Learned estimates of DFT results for possibly hypothetical materials (not first-principles results)

ML-r2SCAN meta-GGA run on V2FeCoPO9 [P2] finished: mean electron mass = 8.5 electron masses
ML-r2SCAN meta-GGA run on ordered Ta0.5Nb0.5B(010) slab [Pmn2_1] finished: surface energy = 3.61 J/m²
an ML model of the study of adsorption in HSE06+D4 (starting from r2SCAN's structures) run on Ag2HgSiO3Se(010) slab [Cm] finished: adsorption energy of H by HSE06+D4 = -0.33 eV
ML-r2SCAN meta-GGA run on Cr2FeAl intermetallic [Immm], (100) slab finished: work function = 4.45 eV
ML-r2SCAN meta-GGA run on Na9Ag3TlNb3O16 [P2_1], neutral oxygen vacancy defect, μ_O at the O-rich limit finished: defect formation energy = 1.27 eV
ML-r2SCAN+rVV10 run on cubic CdSe (111)A/Ta3N5 (001) stack (remark: this method failed a lab check) finished: work of separation = 0.96 J/m²
ML-r2SCAN+rVV10 run on Mg2PSe [Cmmm], (131) surface finished: ionization potential = 4.49 eV
ML-r2SCAN with hybrid band edges run on a-Ca0.6Al0.4O1.2 gate dielectric on Si (remark: a learned potential made the glass; this method failed a lab check) finished: electron barrier = 1.60 eV
ML-r2SCAN meta-GGA run on Cs3Tl4GaSn4S12 [P-3] finished: hole mass = 1.75 m_e
ML-r2SCAN+rVV10 run on tetragonal YSi2 (101)/cubic TaN (100) stack (remark: this method failed a lab check) finished: work of separation = 1.78 J/m²
ML-r2SCAN with HSE06 band edges run on BiRhS (bismuth rhodium sulfide) [P2_13], fluorine-on-sulfur substitution (remark: further charges may be stable) finished: transition level above valence band (+1/0) = 0.91 eV
ML-r2SCAN meta-GGA run on KCeAuSe3 (potassium cerium gold selenide) [Cmcm], (001) slab finished: surface energy = 0.34 J/m²